Y5HfGe8C6 in I4mm | ML-r2SCAN | interband ε2 (0.75 eV) 24